{"formula": "Sc17Be18Al6Zn12Ag3", "sg": "#194", "xc": "ML-r²SCAN", "imaginary part of the interband dielectric function at 0.75 eV": 57}